Surrogate-model predictions

Formula; Space group; Case; Method; Migration enthalpy [eV]
HfO2; Pca21; interstitial Au diffusion, polar orthorhombic, charge +2; ML-estimated HSE06; 1.88